| compound | space group | theory | cohesive energy [eV/atom] |
|---|---|---|---|
| niobium gold silicide (NbAuSi) | I4_1/amd, No. 141 | ML-r2SCAN | 5.19 |
| BaAu2F8 | I422 | ML-r2SCAN | 3.55 |
| Na2SnO6H6 | P-3, No. 147 | ML-r²SCAN+rVV10 | 3.94 |
| S4RhTi2Zn | P-6m2, No. 187 | ML-r²SCAN+rVV10 | 4.87 |